formula; symmetry; method; result
NaAu2Br2Cl; P42/ncm; ML-HSE06 with spin-orbit coupling where it matters, averaged at 300 K; average effective mass of holes with the HSE06 hybrid functional 1.0 m_e
Rb2Sc2NbCrO14; Cc; ML-r²SCAN+U; hole effective mass m_p* 12 m_e
NaC5O3NH4S; C2; ML-r²SCAN+rVV10; hole effective mass m_p* 6 m_e
As1 Cu1 O6 Y1; Cc; ML-r²SCAN+U; hole effective mass m_p* 7 m_e
Al2 Bi2 O7 Tl2; P-3m1; ML-r2SCAN; hole effective mass m_p* 3 m_e
Li2 O17 P4 Sr1 Zr4; P4/n; ML-r2SCAN; hole effective mass m_p* 5 m_e
Bi2NiSiS6; Pnma; ML-r²SCAN+rVV10; hole effective mass m_p* 1.9 m_e
Cr3 Mo1 O16 Sr4; P1; ML-r2SCAN; hole effective mass m_p* 9 m_e
Cs2 H6 K1 Rb3; Cc; ML-r2SCAN; hole effective mass m_p* 1.7 m_e
Ga2 O5 Si1; Pnnn; ML-r²SCAN, averaged at 300 K, over all directions; mean hole effective mass m_h* 5 m_e
Co1 Cr2 O24 P6 Ti3; P1; ML-r²SCAN+U; hole effective mass m_p* 29 m_e
Br2O5 (dibromine pentoxide); P2_1/c; ML-r2SCAN; hole effective mass m_p* 3 m_e